BaHg4Bi4O18 (barium mercury bismuth oxide) (P-1, no. 2), missing O atom (VO) by ML-DFT-HSE06 (remark: further charges may be stable) -> (0/+) CTL above the VBM 1.07 eV